Output of a DFT surrogate:

With ML-r2SCAN with hybrid band edges, we obtain for In$_{0.7}$B$_{0.3}$O$_{0.91}$N$_{0.39}$ on top of GaN (remark: a learned potential made the glass; this method failed a lab check) a CBO (barrier for electrons) of -0.79 eV.
Calculations on Ga$_{2}$Ta$_{2}$O$_{9}$ on top of single-layer MoS$_{2}$ with ML-r2SCAN with hybrid band edges (remark: a learned potential made the glass; this method failed a lab check) yield a CBO (barrier for electrons) of 1.35 eV.
Calculations on Al$_{0.7}$Y$_{0.3}$O$_{0.91}$N$_{0.39}$ on top of Ge with ML-r2SCAN with hybrid band edges (remark: a learned potential made the glass; this method failed a lab check) yield a CBO (barrier for electrons) of 2.25 eV.
Calculations on amorphous La0.8Al0.2O1.9 on InGaAs2 with ML-r2SCAN with hybrid band edges (remark: a learned potential made the glass; this method failed a lab check) yield a CBO (barrier for electrons) of 3.01 eV.
With ML-r2SCAN with hybrid band edges, we obtain for SiO$_{1.71}$N$_{0.19}$ on top of 4H-SiC (remark: a learned potential made the glass; this method failed a lab check) a CBO (barrier for electrons) of 2.93 eV.
With ML-r2SCAN with hybrid band edges, we obtain for Hf$_{0.7}$P$_{0.3}$O$_{1.84}$N$_{0.2}$ on top of GaN (remark: a learned potential made the glass; this method failed a lab check) a CBO (barrier for electrons) of 2.50 eV.
With ML-r2SCAN with hybrid band edges, we obtain for amorphous Sm0.7Ba0.3O1.35 on GaN (remark: a learned potential made the glass; this method failed a lab check; 4f levels left out) a CBO (barrier for electrons) of 1.22 eV.
With ML-r2SCAN with hybrid band edges, we obtain for Zn$_{0.9}$Ga$_{0.1}$O$_{1.05}$ on top of InP (remark: a learned potential made the glass; this method failed a lab check) a CBO (barrier for electrons) of 0.13 eV.
Calculations on amorphous Al0.6Sc0.4O1.5 on Si with ML-r2SCAN with hybrid band edges (remark: a learned potential made the glass; this method failed a lab check) yield a CBO (barrier for electrons) of 1.69 eV.
Calculations on amorphous Nb0.6Sc0.4Se1.8N0.2 on Ge7Sn with ML-r2SCAN with hybrid band edges (remark: a learned potential made the glass; this method failed a lab check) yield a CBO (barrier for electrons) of 1.53 eV.
Calculations on Si$_{0.8}$Hf$_{0.2}$O$_{2}$ on top of Ge with ML-r2SCAN with hybrid band edges (remark: a learned potential made the glass; this method failed a lab check) yield a CBO (barrier for electrons) of 4.17 eV.
With ML-r2SCAN with hybrid band edges, we obtain for amorphous Ge0.6Hf0.4O1.22N0.52 on monolayer MoTe2 (remark: a learned potential made the glass; this method failed a lab check) a CBO (barrier for electrons) of 0.72 eV.
Calculations on Ta$_{0.8}$Si$_{0.2}$O$_{1.46}$N$_{0.63}$ on top of SiGe with ML-r2SCAN with hybrid band edges (remark: a learned potential made the glass; this method failed a lab check) yield a CBO (barrier for electrons) of 0.70 eV.
With ML-r2SCAN with hybrid band edges, we obtain for amorphous Ga0.7La0.3O1.5 on Si3Ge (remark: a learned potential made the glass; this method failed a lab check) a CBO (barrier for electrons) of 0.69 eV.
Calculations on Zn$_{0.9}$Zr$_{0.1}$O$_{0.67}$N$_{0.29}$ on top of GaN with ML-r2SCAN with hybrid band edges (remark: a learned potential made the glass; this method failed a lab check) yield a CBO (barrier for electrons) of -0.59 eV.
With ML-r2SCAN with hybrid band edges, we obtain for Sc$_{0.9}$Cd$_{0.1}$O$_{1.45}$ on top of Ge (remark: a learned potential made the glass; this method failed a lab check) a CBO (barrier for electrons) of 2.44 eV.
Calculations on amorphous Nb0.9La0.1O2.4 on 4H-SiC with ML-r2SCAN with hybrid band edges (remark: a learned potential made the glass; this method failed a lab check) yield a CBO (barrier for electrons) of -0.16 eV.
With ML-r2SCAN with hybrid band edges, we obtain for amorphous La0.8Lu0.2O1.29N0.14 on 4H-SiC (remark: a learned potential made the glass; this method failed a lab check) a CBO (barrier for electrons) of 0.00 eV.
Calculations on amorphous LuTaO4 on 4H-SiC with ML-r2SCAN with hybrid band edges (remark: a learned potential made the glass; this method failed a lab check) yield a CBO (barrier for electrons) of 0.37 eV.
With ML-r2SCAN with hybrid band edges, we obtain for La$_{0.6}$Ta$_{0.4}$O$_{1.9}$ on top of Ge (remark: a learned potential made the glass; this method failed a lab check) a CBO (barrier for electrons) of 2.66 eV.
With ML-r2SCAN with hybrid band edges, we obtain for B$_{0.7}$Nb$_{0.3}$O$_{1.8}$ on top of Si (remark: a learned potential made the glass; this method failed a lab check) a CBO (barrier for electrons) of 0.94 eV.
Calculations on Ge$_{0.9}$Zr$_{0.1}$O$_{2}$ on top of GaN with ML-r2SCAN with hybrid band edges (remark: a learned potential made the glass; this method failed a lab check) yield a CBO (barrier for electrons) of 1.11 eV.
With ML-r2SCAN with hybrid band edges, we obtain for Ti$_{0.5}$Si$_{0.5}$O$_{1.22}$N$_{0.52}$ on top of GaN (remark: a learned potential made the glass; this method failed a lab check) a CBO (barrier for electrons) of 1.16 eV.
Calculations on Ho$_{0.6}$Mg$_{0.4}$O$_{1.3}$ on top of 4H-SiC with ML-r2SCAN with hybrid band edges (remark: a learned potential made the glass; this method failed a lab check; 4f levels left out) yield a CBO (barrier for electrons) of -0.08 eV.